Machine-learning estimates, not calculations

| Formula | Theory | Remark | Work of separation [J/m²] |
|---|---|---|---|
| SrZn₂P₂(0001)/tetragonal ZrO₂(101) interface | estimated r²SCAN+rVV10 | - | 0.82 |
| W₅Si₃(101)/Rb₂S(111) interface | estimated r²SCAN+rVV10 | this method failed a lab check: work of separation | 0.74 |
| V₃S(101)/Nb₃Si₂(110) interface | estimated r²SCAN+rVV10 | - | 4.2 |
| MnSb(101̄0)/Na(111) interface | estimated r²SCAN+rVV10 | - | 1.18 |
| RuSb₂(010)/AgInSe₂(101) interface | estimated r²SCAN+rVV10 | - | 0.93 |
| SnO(001)/NaTmS₂(101̄4) interface | estimated r²SCAN+rVV10 | - | 0.47 |
| CoGa₃(111)/Bi(011̄5) interface | estimated r²SCAN+rVV10 | - | 1.18 |
| NiSi(111)/Ru(0001) interface | estimated r²SCAN+rVV10 | - | 4.64 |
| Zr₅Al₃C(101̄0)/Ca₃WO₆(010) interface | estimated r²SCAN+rVV10 | this method failed a lab check: work of separation | 2.21 |
| perovskite CaSnO₃(010)/LaScO₃(100) interface | estimated r²SCAN+rVV10 | - | 1.46 |
| TaMoN(001)/Ba₂ZrO₄(001) interface | estimated r²SCAN+rVV10 | this method failed a lab check: work of separation | 1.1 |
| NbTe₄(100)/TiSi₂(001) (Cmcm) interface | estimated r²SCAN+rVV10 | - | 0.8 |